# Surrogate-model predictions for materials that may not exist

With ML-HSE06, we obtain for Na3Tl(PO4)2 in C2/m a high-frequency dielectric constant ε_∞ of 2.8.
With ML-HSE06, we obtain for Sr3CaZn4S8O32 in No. 12 a high-frequency dielectric constant ε_∞ of 2.6.
With ML-HSE06, we obtain for BiAsTe3 in No. 125 a high-frequency dielectric constant ε_∞ of 30.
With ML-r²SCAN, we obtain for YTiSbO6 in No. 163 a high-frequency dielectric constant ε_∞ of 4.3.
With ML-r²SCAN, we obtain for AgMg2AlS4 in I-42m a r2SCAN electronic dielectric constant of 4.5.
With ML-PBE0, we obtain for Sr12TaNb3Zn2O24 in No. 123 a high-frequency dielectric constant ε_∞ of 3.7.
With ML-HSE06, on the structure from r2SCAN+U, we obtain for SrLaFeO4 in No. 129 a high-frequency dielectric constant ε_∞ of 4.5.
Calculations on CaLa2B3AsO11 in No. 15 with ML-r²SCAN yield a r2SCAN electronic dielectric constant of 3.4.